A fitted model's guesses for possibly hypothetical materials:

## Ca(111)/Fe2P-structured Pd2Si(11−21)
ML-r2SCAN+rVV10 results
remark: this method failed a lab check
interfacial work of separation: 2.47 J m-2

## CuPd(110)/ζ-Fe2N-structured Mo2C(111)
ML-r2SCAN+rVV10 results
remark: this method failed a lab check
interfacial work of separation: 3.41 J m-2

## Nb(110)/GeO2(100) (rutile type)
ML-r2SCAN+rVV10 results
remark: this method failed a lab check
interfacial work of separation: 3.78 J m-2

## Cr(110)/O-terminated delafossite-structured PtCoO2(0001)
ML-r2SCAN+rVV10 results
remark: this method failed a lab check
interfacial work of separation: 4.38 J m-2

## RuAl(110)/fluorite-structured ThO2(110)
ML-r2SCAN+rVV10 results
remark: this method failed a lab check
interfacial work of separation: 1.25 J m-2

## Na(110)/ZrO2-terminated cubic perovskite-structured BaZrO3(001)
ML-r2SCAN+rVV10 results
remark: this method failed a lab check
interfacial work of separation: 0.71 J m-2

## Nb(110)/TaN(10−10) (tungsten carbide type)
ML-r2SCAN+rVV10 results
remark: this method failed a lab check
interfacial work of separation: 3.82 J m-2

## W(110)/Sn-terminated orthorhombic perovskite-structured SrSnO3(010)
ML-r2SCAN+rVV10 results
remark: this method failed a lab check
interfacial work of separation: 3.09 J m-2

## Au(111)/rhombohedral trifluoride-structured AlF3(01−12)
ML-r2SCAN+rVV10 results
remark: this method failed a lab check
interfacial work of separation: 0.30 J m-2

## TiN(001)/V-terminated cubic perovskite-structured SrVO3(001)
ML-r2SCAN+rVV10 results
remark: this method failed a lab check
interfacial work of separation: 2.07 J m-2

## TiAl(101)/CoO-terminated delafossite-structured PtCoO2(01−11)
ML-r2SCAN+rVV10 results
remark: this method failed a lab check
interfacial work of separation: 4.18 J m-2

## Bi(0001)/rock salt-structured VC(110)
ML-r2SCAN+rVV10 results
remark: this method failed a lab check
interfacial work of separation: 1.52 J m-2

## Na(110)/TaN-terminated ε-Fe2N-structured Ta2N(−12−11)
ML-r2SCAN+rVV10 results
remark: this method failed a lab check
interfacial work of separation: 1.19 J m-2

## CuAu(101)/zabuyelite-structured Li2CO3(001)
ML-r2SCAN+rVV10 results
remark: this method failed a lab check
interfacial work of separation: 0.42 J m-2

## Ir(111) on Al-ended V2AlC(0001) (211 MAX structure)
ML-r2SCAN+rVV10 results
remark: this method failed a lab check
interfacial work of separation: 4.94 J m-2

## Ir(111)/Zr-terminated aluminium diboride-structured ZrB2(0001)
ML-r2SCAN+rVV10 results
remark: this method failed a lab check
interfacial work of separation: 6.09 J m-2